{"compound": "Sm₇Rh₂La₃", "space_group": "R3̄m", "method": "ML-r2SCAN", "formation energy with spin-orbit coupling [eV/atom]": -0.31}
{"compound": "Au₄Bi", "space_group": "I4/m", "method": "ML-r2SCAN", "formation energy with spin-orbit coupling [eV/atom]": 0.10}